Rough figures, taken from calculations and perturbed at random.

The approximate r2SCAN functional places the energy at the Si site in bulk Si₀.₇₅Ge₀.₂₅ relative to the main interface site for the Si-on-Si₀.₇₅Ge₀.₂₅(001) heterojunction with Se incorporated on an interfacial Ge or Si lattice site (at a coverage of 1.66 × 10¹⁴ atoms cm⁻²) (remark: the alloy is an ordered stand-in) at about 0.1 eV.
The approximate r2SCAN value of the energy on the Ga site in the fourth atomic layer of GaAs relative to the main interface site for substitutional Fe on the Ga or In site at the In₀.₅Ga₀.₅P/GaAs(001) heterointerface (at a coverage of 1.56 × 10¹⁴ atoms cm⁻²) is about 0.1 eV.
The table lists the approximate r2SCAN E(interstitial in Al₀.₂₅Ga₀.₇₅As bulk) − E(main interface site) for the Al₀.₂₅Ga₀.₇₅As/GaAs(001) heterojunction with an interfacial F interstitial (at a coverage of 1.56 × 10¹⁴ atoms cm⁻²) as 0.02 eV.
Approximate r2SCAN | interstitial F at the Si₀.₅Ge₀.₅/Si(110) interface (at a coverage of 1.19 × 10¹⁴ atoms cm⁻²) (remark: the alloy is an ordered stand-in) | E(interstitial in Si₀.₅Ge₀.₅ bulk) − E(main interface site) | about 0.0 eV
Modelling Te in place of Ge or Si at the interface of Si0.5Ge0.5 on Si(110) (1.19×10¹⁴ per cm²) (remark: the alloy is an ordered stand-in) with approximate r2SCAN, one finds that the energy of the Ge-site substitutional defect in the first atomic layer on the Si₀.₅Ge₀.₅ side, relative to the primary interface site is about 0.04 eV.
For antimony occupying Ge or Si lattice sites at the interface of Si₀.₅Ge₀.₅ on (001)-oriented silicon (at a coverage of 1.69 × 10¹⁴ atoms cm⁻²) (remark: the alloy is an ordered stand-in), the ΔE (substituting for Ge in Si₀.₅Ge₀.₅ atomic layer 2, relative to the main interface site) at the approximate r2SCAN level of theory is about -0.02 eV.
The entry for Ge on (111) Si with Bi substitution for either Ge or Si at the interface (at a coverage of 1.95 × 10¹⁴ atoms cm⁻²) records the approximate r2SCAN substitutional impurity energy in the first atomic plane of silicon, referenced to the principal interfacial site as about -0.01 eV.
Density functional theory with approximate r2SCAN puts the energy at the Al site in bulk Al₀.₂₅Ga₀.₇₅N relative to the main interface site for substitutional Fe on the Al or Ga site at the Al₀.₂₅Ga₀.₇₅N/GaN(0001) heterointerface (at a coverage of 2.85 × 10¹⁴ atoms cm⁻²) at -0.03 eV.
In approximate HSE06, the total energy with the impurity replacing Si in the interior of Si minus that with it at the main interface site associated with the GaP/Si(001) heterojunction with B replacing an interfacial Si atom (at a coverage of 1.69 × 10¹⁴ atoms cm⁻²) is 0.3 eV.
Checked the approximate HSE06 substitutional impurity energy in the first atomic plane of silicon, referenced to the principal interfacial site for Cu as an interstitial at the interface of GaP on Si(001) (1.69×10¹⁴ per cm²) and got 0.35 eV.
The energy on the P site in the fourth atomic layer of InP relative to the main interface site for substitutional S on the As or P site at the In₀.₅Ga₀.₅As/InP(001) heterointerface (at a coverage of 1.43 × 10¹⁴ atoms cm⁻²), according to approximate r2SCAN, is about -0.06 eV.
For tellurium occupying Ge or Si lattice sites at the interface of Si₀.₅Ge₀.₅ on (110)-oriented silicon (at a coverage of 1.19 × 10¹⁴ atoms cm⁻²) (remark: the alloy is an ordered stand-in), we find the approximate r2SCAN dopant energy on the Si lattice site in the third Si atomic layer from the interface, relative to the primary interface site to be 0.0 eV.
Based on approximate r2SCAN, the energy on the As site in the fourth atomic layer of GaAs relative to the main interface site for oxygen substituted for arsenic at the interface of In₀.₂₅Ga₀.₇₅As grown on GaAs(001) (at a coverage of 1.56 × 10¹⁴ atoms cm⁻²) is estimated at about 0.32 eV.
Turning to interstitial Cu at the Si₀.₅Ge₀.₅/Ge(001) interface (at a coverage of 1.55 × 10¹⁴ atoms cm⁻²) (remark: another sort of site lies lower; the alloy is an ordered stand-in), the approximate HSE06 ΔE (interface interstitial minus main interface site) amounts to about 0.01 eV.
The energy on the Ga site in the fourth atomic layer of GaSb relative to the main interface site that approximate HSE06 assigns to Mg in place of Ga at the interface of InAs on GaSb(001) (1.33×10¹⁴ per cm²) is about 0.04 eV.
Property: substitutional impurity energy in the first atomic plane of silicon, referenced to the principal interfacial site; system: tellurium occupying Ge or Si lattice sites at the interface of Si₀.₇₅Ge₀.₂₅ on (110)-oriented silicon (at a coverage of 1.19 × 10¹⁴ atoms cm⁻²) (remark: the alloy is an ordered stand-in); approximate HSE06 value: 0.10 eV.
